## Pt$_{18}$Sn$_{3}$Ag$_{2}$Ga (space group #12)
ML-r²SCAN results
C13: 180 GPa

## La6Zn12Ni3GePd4 (space group Cm)
ML-r²SCAN results
C13: 62 GPa

## Ba3Pt7In2 (space group R-3m)
ML-r²SCAN results
C13: 76 GPa

## Rh$_{6}$BaSi$_{4}$ (space group #187)
ML-r²SCAN results
C13: 145 GPa

## RhV$_{5}$Ge$_{2}$ (space group #115)
ML-r²SCAN results
C13: 128 GPa

## CaLaGa3S7 (space group P-1)
ML-r²SCAN results
C13: 31 GPa

## NbAl$_{3}$Te$_{2}$S$_{2}$ (space group #35)
ML-r²SCAN results
C13: 15 GPa

## PrCu₁₂Te₂Pd₁₉Au₃ (space group P4/mmm, no. 123)
ML-r²SCAN results
C13: 144 GPa